# Machine-learning estimates (not first-principles results)

ML-HSE06 + spin-orbit coupling gives Si0.375Ge0.625/Sn on a (001) Si0.25Ge0.75 substrate (remark: this method failed a lab check) a ΔEv (Si0.375Ge0.625 relative to Sn) of -0.43 eV.
an ML model of a dielectric-dependent hybrid + spin-orbit coupling gives La0.5Bi0.5Ga0.75In0.25O3/K0.5Ag0.5Nb0.75Sb0.25O3 on a (001) K0.5Ag0.5Nb0.75Sb0.25O3 substrate (remark: this method failed a lab check) a ΔEc (K0.5Ag0.5Nb0.75Sb0.25O3 relative to La0.5Bi0.5Ga0.75In0.25O3) of -1.62 eV.
ML-r²SCAN gives ScTh2(CN2)N3(001) (C2/m, No. 12) an ionization potential of 4.39 eV.
ML-r2SCAN+rVV10 gives Ge45Si12Te28Se15 glass (remark: a learned potential made the glass) a tensile modulus of 35.7 GPa.
ML-r2SCAN and HSE06 predicts that K6PdSi2O8 (P-1, No. 2) has an electronic contribution to the dielectric constant of 2.58.
an ML model of the study of a defect (r2SCAN, against HSE06's band edges) predicts that Pt on O's site in ZnO (P63mc) (remark: further charges may be stable) has a formation energy of the defect with the Fermi level at mid-gap, under growth conditions that favour it of 3.15 eV.
ML-r2SCAN+rVV10 predicts that a MoB(001)/ZrSi2(021) stack (remark: this method failed a lab check) has an interface separation energy of 3.16 J/m².
ML-r2SCAN with HSE06 band edges predicts that Mg on Y's site in Y3InO6 (R-3) (in the growth that favours it most) (remark: further charges may be stable) has a ΔHf (EF = E_VBM + Eg/2) of 0.85 eV.
ML-r2SCAN with HSE06 band edges predicts that Ge(100) contacted by NbIr (remark: this method failed a lab check) has a ΦBn of 0.51 eV.
ML-r²SCAN predicts that CdAlAsSe (Pmn21, No. 31) has an electronic contribution to the dielectric constant from r2SCAN of 7.34.
ML-r²SCAN predicts that the (201) surface of W4Mo5Cr (P-421m) has a work function Φ of 4.24 eV.
ML-r²SCAN predicts that W4Fe4C7 (I4/mmm, No. 139) has a bulk modulus of 292 GPa.
an ML model of a dielectric-dependent hybrid + spin-orbit coupling gives β-Al0.75In0.5Ga0.75O3/β-Al0.25Ga1.75O3 on β-Al0.5Ga1.5O3(001) (remark: this method failed a lab check) a ΔEv (β-Al0.75In0.5Ga0.75O3 relative to β-Al0.25Ga1.75O3) of 0.18 eV.
ML-r2SCAN on a learned potential's paths predicts that migration of the Zn interstitial in Y2ScZn3 (P4/mmm, No. 123) (path: the easiest) has a migration energy of 0.30 eV.
ML-r²SCAN gives the CoTc–a-Al2O3 interface (remark: a learned potential made the glass) a rigid work of separation of 1.93 J/m².
ML-r²SCAN gives AlN(000-1) contacted by LaZn5 an interfacial energy of 1.59 J/m².